Machine-learning estimates, not calculations

## quartz (silicon dioxide) (No. 154), complex formed by an aluminum-on-silicon substitution and an interstitial lithium atom
estimated HSE06 results
pair binding energy (positive if bound) for Al<sub>Si</sub>[-] + Li<sub>i</sub>[-] → (Al<sub>Si</sub>-Li<sub>i</sub>)[2-]: -0.27 eV

## 2H-molybdenum disulphide, complex formed by a germanium-on-molybdenum substitution and an interstitial chlorine atom
estimated HSE06 results
pair binding energy (positive if bound) for Ge<sub>Mo</sub>[2-] + Cl<sub>i</sub>[+] → (Ge<sub>Mo</sub>-Cl<sub>i</sub>)[-]: 1.53 eV

## rutile TiO2 (P42/mnm), Te on O's site next to interstitial Ni
surrogate HSE06 results
pair binding energy (positive if bound) for Te<sub>O</sub>[0] + Ni<sub>i</sub>[2+] → (Te<sub>O</sub>-Ni<sub>i</sub>)[2+]: 0.28 eV

## 2H-aluminum nitride, complex formed by an iron-on-aluminum substitution and a gallium-on-aluminum substitution
ML-HSE06 results
pair binding energy (positive if bound) for Fe<sub>Al</sub>[+] + Ga<sub>Al</sub>[0] → (Fe<sub>Al</sub>-Ga<sub>Al</sub>)[+]: 0 eV

## zinc-blende gallium(III) arsenide (No. 216), complex formed by an interstitial chromium atom and an interstitial nitrogen atom
estimated HSE06 results
pair binding energy (positive if bound) for Cr<sub>i</sub>[+] + N<sub>i</sub>[0] → (Cr<sub>i</sub>-N<sub>i</sub>)[+]: 1.26 eV

## ordered Hf<sub>0.5</sub>Zr<sub>0.5</sub>O<sub>2</sub> (No. 7), complex formed by a potassium-on-hafnium substitution and an yttrium-on-hafnium substitution, ordered alloy
ML-HSE06 results
pair binding energy (positive if bound) for Fermi level at the host's own trapped hole's level: 0.01 eV

## c-indium(III) oxide, complex formed by a titanium-on-indium substitution and an interstitial nitrogen atom
ML-HSE06 results
pair binding energy (positive if bound) for Ti<sub>In</sub>[+] + N<sub>i</sub>[+] → (Ti<sub>In</sub>-N<sub>i</sub>)[2+]: 0.12 eV

## 4H-SiC (P63mc), interstitial Fe next to interstitial O
ML-HSE06 results
pair binding energy (positive if bound) for neutral defects: 1.15 eV

## zirconium orthosilicate (No. 141), complex formed by a copper-on-silicon substitution and a silicon-on-zirconium antisite defect
ML-predicted HSE06 results
pair binding energy (positive if bound) for E<sub>F</sub> at the VBM: 0.77 eV

## h-BN (P63/mmc), O on N's site next to interstitial F
estimated HSE06 results
pair binding energy (positive if bound) for O<sub>N</sub>[+] + F<sub>i</sub>[-] → (O<sub>N</sub>-F<sub>i</sub>)[0]: 2.54 eV

## o-hafnia (No. 29), complex formed by a tungsten-on-hafnium substitution and a hafnium vacancy defect
estimated HSE06 results
pair binding energy (positive if bound) for E<sub>F</sub> at midgap: 2.01 eV

## zinc-blende Si<sub>0.5</sub>Ge<sub>0.5</sub>, complex formed by an interstitial cobalt atom and an interstitial hydrogen atom, ordered alloy
ML-predicted HSE06 results
pair binding energy (positive if bound) for Co<sub>i</sub>[+] + H<sub>i</sub>[-] → (Co<sub>i</sub>-H<sub>i</sub>)[0]: 0.85 eV